Rough figures, taken from calculations and perturbed at random.

Note on SiGe(110)/antimony trisulfide (100): E_c(film) - E_c(substrate) with approximate r2SCAN+rVV10 with HSE06 band edges is -0.03 eV.
Method: approximate r2SCAN+rVV10 with HSE06 band edges; property: E_c(film) - E_c(substrate); structure: arsenic telluride (100)/Sr3BiN(110); value: about -0.69 eV.
When bismuth sulfide (100)/YNiBi(110) is treated with approximate r2SCAN+rVV10 with HSE06 band edges, the E_c(film) - E_c(substrate) is 0.24 eV.
Question: For thulium oxide (110)/copper tantalum telluride (110) (remark: 4f levels left out), what is the E_c(film) - E_c(substrate) in approximate r2SCAN+rVV10 with HSE06 band edges? Answer: 0.97 eV.
This section concerns phosphorus(010)/CdZnTe2(100) [zincblende (110)], whose E_c(film) - E_c(substrate) in approximate r2SCAN+rVV10 with HSE06 band edges is about -0.66 eV.
The approximate r2SCAN+rVV10 with HSE06 band edges value of the E_c(film) - E_c(substrate) for R-3m B(10-11) on P-3m1 SnSe2(0001) is 1.69 eV.
The E_c(film) - E_c(substrate) for strontium metavanadate (001)/indium monoselenide (0001) (P63/mmc), according to approximate r2SCAN+rVV10 with HSE06 band edges, is about 0.62 eV.
Result for manganese dioxide (101)/bismuth telluride (0001), approximate r2SCAN+rVV10 with HSE06 band edges level, E_c(film) - E_c(substrate): 0.0 eV.
Our approximate r2SCAN+rVV10 with HSE06 band edges estimate of the E_c(film) - E_c(substrate) for lead sulfide (111)/Y3TaO7(110) is -2.0 eV.
The approximate r2SCAN+rVV10 with HSE06 band edges value of the E_c(film) - E_c(substrate) for silver metasilicate (001)/AgYTe2(100) is about -0.19 eV.
With exchange and correlation described by approximate r2SCAN+rVV10 with HSE06 band edges, the E_c(film) - E_c(substrate) for indium monoselenide (0001) (P-6m2)/ScAl3C3(0001) is -1.38 eV.
If approximate r2SCAN+rVV10 with HSE06 band edges is used for R-3m YOF(0001) on R-3m Bi2Te3(0001), the resulting E_c(film) - E_c(substrate) is 4.1 eV.
When SrIn2P2(0001)/silica(110) (I-42d) is treated with approximate r2SCAN+rVV10 with HSE06 band edges, the E_c(film) - E_c(substrate) is about -2.45 eV.
Checked the approximate r2SCAN+rVV10 with HSE06 band edges E_c(film) - E_c(substrate) for strontium carbonate (100)/hexagonal boron nitride (0001) and got about 0.05 eV.
The short answer is that the approximate r2SCAN+rVV10 with HSE06 band edges E_c(film) - E_c(substrate) for magnesium telluride (10-10)/SrMg2N2(10-11) is about -1.00 eV.
Estimated E_c(film) - E_c(substrate) for tin dioxide (110)/tetragonal germanium dioxide (100) (approximate r2SCAN+rVV10 with HSE06 band edges): -0.65 eV.
